A fitted model's guesses for known or invented materials:

The (110) surface of lanthanum thorium oxide (La2Th4O11) [Cm] was studied in ML-r²SCAN, where its IP equals 5.19 eV. The (311) surface of rubidium niobium oxide (RbNb5O13) [Fmmm] was studied in ML-r²SCAN, where its IP equals 6.66 eV. Within ML-r²SCAN, the (021) surface of AgSSeY [Cmm2] is found to have an IP of 5.49 eV. The (011) surface of AgAs2KSe6Zn2 [I222] was studied in ML-r²SCAN, where its IP equals 5.09 eV.